Estimated by a model fitted to DFT

1. film of 3C-Ag (111) on hexagonal Pt2Ge (11-21): estimated r²SCAN+rVV10 work of separation 2.39 J/m²
2. film of zircon-type YVO4 (100) on zircon-type TbAsO4 (100): estimated r²SCAN+rVV10 work of separation 1.65 J/m²
3. film of cubic TiN (100) on δ-TaNi3 (001): estimated r²SCAN+rVV10 work of separation 2.66 J/m²
4. film of cubic VFeSb (110) on trirutile-type Bi2MgO6 (110): estimated r²SCAN+rVV10 work of separation 4.8 J/m²
5. film of face-centered cubic Pb (111) on rhombohedral Ca2Pt3O8 (0001): estimated r²SCAN+rVV10 (remark: this method failed a lab check: work of separation) work of separation 1.11 J/m²
6. Fd-3m LaPt2(100) on Pm-3m ScRh3(100): estimated r²SCAN+rVV10 work of separation 3.77 J/m²
7. film of cubic ZrMo2 (100) on hexagonal NbN (10-11): estimated r²SCAN+rVV10 work of separation 4.07 J/m²
8. Ga(010) on W5Si3(101) (W5Si3 structure): estimated r²SCAN+rVV10 (remark: this method has passed no lab check, and failed one on pairs that react) work of separation 2.97 J/m²
9. film of antifluorite Be2C (111) on orthorhombic Rb2PtS2 (013): estimated r²SCAN+rVV10 work of separation 0.62 J/m²
10. film of tetragonal Mn2Au (001) on cubic NaF (100): estimated r²SCAN+rVV10 (remark: this method failed a lab check: work of separation) work of separation 0.96 J/m²
11. film of cubic GaSb (110) on chalcopyrite CuAlTe2 (110): estimated r²SCAN+rVV10 work of separation 1.13 J/m²
12. film of body-centered cubic Na (110) on tetragonal PrOBr (001): estimated r²SCAN+rVV10 (remark: this method failed a lab check: work of separation) work of separation 0.25 J/m²
13. P63/mmc Mg(0001) on Pnma MoO3(100): estimated r²SCAN+rVV10 (remark: this method failed a lab check: work of separation) work of separation 3 J/m²
14. P42/mnm MnF2(100) on F-43m SiC(100): estimated r²SCAN+rVV10 work of separation 1.78 J/m²
15. film of ε-Cu15Si4 (100) on cubic BaTe (100): estimated r²SCAN+rVV10 (remark: this method failed a lab check: work of separation) work of separation 1.04 J/m²
16. film of hexagonal C (0001) on cubic NbO (110): estimated r²SCAN+rVV10 work of separation 0.53 J/m²
17. R-3m KErTe2(0001) on R-3c Fe2O3(0001): estimated r²SCAN+rVV10 work of separation 0.8 J/m²
18. I4/m Nb5Te4(110) on Im-3m W(110): estimated r²SCAN+rVV10 work of separation 2.38 J/m²
19. film of orthorhombic Zr2Se (010) on tetragonal LuVO4 (100): estimated r²SCAN+rVV10 (remark: this method failed a lab check: work of separation) work of separation 1.93 J/m²
20. film of rock-salt NbN (100) on orthorhombic P (010): estimated r²SCAN+rVV10 (remark: this method failed a lab check: work of separation) work of separation 1.06 J/m²
21. film of D0a Cu3Al (100) on tetragonal Cu2ZnGeSe4 (101): estimated r²SCAN+rVV10 (remark: this method failed a lab check: work of separation) work of separation 1.53 J/m²
22. film of orthorhombic Nb5B6 (010) on tetragonal Nb4O5 (100): estimated r²SCAN+rVV10 work of separation 4.55 J/m²
23. P63/mmc Cr2AlC(0001) on P-3m1 BaMg2Bi2(10-11): estimated r²SCAN+rVV10 (remark: this method failed a lab check: work of separation) work of separation 1.69 J/m²
24. P63/mmc Os(10-10) on Fm-3m K2Pt(111): estimated r²SCAN+rVV10 (remark: this method failed a lab check: work of separation) work of separation 1.8 J/m²
25. R3m MoS2(0001) on R-3m Ba3P2O8(0001): estimated r²SCAN+rVV10 work of separation 0.29 J/m²
26. film of cubic ZnS (110) on rhombohedral Sr3P2O8 (01-12): estimated r²SCAN+rVV10 work of separation 1.11 J/m²
27. film of trigonal GaPO4 (0001) on trigonal Ag2BaS2 (0001): estimated r²SCAN+rVV10 work of separation 0.63 J/m²
28. film of hexagonal ZrNi3 (0001) on trigonal MgBe2N2 (0001): estimated r²SCAN+rVV10 (remark: this method failed a lab check: work of separation) work of separation 1.47 J/m²
29. Im-3m Cs(110) on R-3 MnTiO3(0001): estimated r²SCAN+rVV10 (remark: this method failed a lab check: work of separation) work of separation 1 J/m²
30. film of tetragonal Sr3Ti2O7 (001) on trigonal Sm2O2S (01-11): estimated r²SCAN+rVV10 work of separation 0.97 J/m²
31. film of cubic TiW (100) [bcc (100)] on hexagonal CuS (0001): estimated r²SCAN+rVV10 work of separation 5.1 J/m²
32. P63mc CdBr2(0001) on Pnma Ca3SiO(110): estimated r²SCAN+rVV10 work of separation 0.42 J/m²